Surrogate-model predictions (not simulated directly)

Calculations on rhombohedral Mg4Sc6Al9Ga6Pt5 (space group R-3m, No. 166) with ML-r²SCAN yield an imaginary dielectric function ε2 (interband only) at 1.5 eV of 28. With ML-r²SCAN, we obtain for tetragonal Zr3Pd12Al (space group P4/mmm, No. 123) an imaginary dielectric function ε2 (interband only) at 1.5 eV of 26. Calculations on Ti2Zn4SbO7 (space group I4/mmm) with ML-r2SCAN+U yield an imaginary dielectric function ε2 (interband only) at 1.5 eV of 3.0. Calculations on orthorhombic In3PtSc (space group Immm, No. 71) with ML-r²SCAN yield an imaginary dielectric function ε2 (interband only) at 1.5 eV of 32. With ML-r²SCAN, we obtain for Ca6ZnNi4Ag (space group P4mm) an imaginary dielectric function ε2 (interband only) at 1.5 eV of 17. Calculations on tetragonal Ga4As8Pt9F27 (space group I4/mmm, No. 139) with ML-r²SCAN yield an imaginary dielectric function ε2 (interband only) at 1.5 eV of 1.0. With ML-r²SCAN, we obtain for tetragonal Zr8Pt3 (space group I41/a, No. 88) an imaginary dielectric function ε2 (interband only) at 1.5 eV of 32. With ML-r2SCAN+rVV10, we obtain for orthorhombic Ba6Mg4Bi15Sb5Cl20 (space group Imm2, No. 44) an imaginary dielectric function ε2 (interband only) at 1.5 eV of 3.6.